Rough figures, taken from calculations and perturbed at random

Crystal; Space group; System; Functional; Remark; Result
gallium(III) phosphide; -; migration of the Mg interstitial, charge state +2; approximate r2SCAN; -; migration barrier for 3D percolation 1.31 eV
aluminum arsenide; -; Va_As-mediated P_As diffusion, charge state -1; approximate HSE06; -; migration barrier for 3D percolation 2.62 eV
zinc(II) oxide; -; Va_Zn-mediated Si_Zn diffusion, charge state 0; approximate r2SCAN; -; E_mig within the (0 0 1) plane 2.41 eV
WC-type tantalum mononitride; -; Va_N-mediated As_N diffusion; approximate r2SCAN; -; E_mig within the (0 0 1) plane 5.95 eV
cadmium telluride; -; migration of the In interstitial, charge state +3; approximate HSE06; In r2SCAN a form with the displaced host atom further from the guest, or the host further rearranged, lies up to 0.6 eV below the lowest compact form; migration barrier for 3D percolation 1.19 eV
rhombohedral lanthanum aluminum oxide; -; migration of the Cu interstitial, charge state +2, unpaired electrons: 1; approximate HSE06; -; migration barrier for 3D percolation 1.97 eV
SnO; P4/nmm; C migration by the vacancy mechanism, tetragonal, on O's site, paired with a vacancy of O, charge 0; approximate r2SCAN; -; E_mig within the (0 0 1) plane 1 eV
Y2O3; Ia-3; Ge migration by the vacancy mechanism, bixbyite, on Y's site, paired with a vacancy of Y, charge -2; approximate HSE06; -; migration barrier for 3D percolation 2.51 eV